Machine-learning estimates, not calculations

At the ML-r2SCAN+rVV10 level, P63/mmc AuSn(10-10) on Fm-3m BaF2(111) (remark: this method failed a lab check: work of separation) shows a separation work of 0.3 J m-2.

According to ML-r2SCAN+rVV10, Ba(110) on C(001) (diamond structure) (remark: this method failed its lab check) has an ideal work of separation (W$_{sep}$) of 2.1 J m-2.

According to ML-r2SCAN+rVV10, NaErS$_2$(0001) [R$\bar{3}$m]/Ag$_3$AsS$_4$(010) [Pmn2$_1$] has a separation work of 0.4 J m-2.

According to ML-r2SCAN+rVV10, Fm-3m ScSb(100) on Fm-3m AcH2(111) has a separation work of 1.2 J m-2.

At the ML-r2SCAN+rVV10 level, Pt$_3$Sn(111)/anti-CdI2-structured Ta$_2$C(01$\bar{1}$1) (remark: this method has passed no lab check, and failed one on pairs that react) shows an ideal work of separation (W$_{sep}$) of 3.7 J m-2.

According to ML-r2SCAN+rVV10, Pm-3m RuAl(100) on Fdd2 Ba3P4(110) (remark: this method failed a lab check: work of separation) has a separation work of 3.6 J m-2.

At the ML-r2SCAN+rVV10 level, Nb$_2$Se(100) [C2/m]/SnO$_2$(110) [P4$_2$/mnm] (remark: this method failed a lab check: work of separation) shows a separation work of 1.6 J m-2.

At the ML-r2SCAN+rVV10 level, Ca<sub>4</sub>As<sub>2</sub>O (001) on a lithium cobalt oxide (10-14) substrate shows a separation work of 1 J m-2.

According to ML-r2SCAN+rVV10, Ba$_3$SnO(100) [Pm$\bar{3}$m]/CoB(210) [Pnma] has a separation work of 2.1 J m-2.

At the ML-r2SCAN+rVV10 level, Sr(10$\bar{1}$0) [P6$_3$/mmc]/Li(111) [Im$\bar{3}$m] shows a separation work of 0.8 J m-2.

At the ML-r2SCAN+rVV10 level, SrCaGe(001) [Pnma]/SrSi$_6$N$_8$(010) [Imm2] shows a separation work of 1.6 J m-2.

According to ML-r2SCAN+rVV10, Fd-3m LuRh2(100) on Fm-3m CaF2(110) (remark: this method failed a lab check: work of separation) has a separation work of 1.3 J m-2.